Estimates for ideal, clean interfaces

ML-r2SCAN+rVV10 gives the Sc (0001)/TiO2-terminated BaTiO$_{3}$ (001) interface (remark: this method failed a lab check: a work of adhesion's change between two substrates) a W$_{sep}$ of 3.17 J/m2.
ML-r2SCAN+rVV10 predicts that tetragonal BaO$_{2}$ (110) covered by tetragonal HfO$_{2}$ (101) has a W$_{sep}$ of 0.85 J/m2.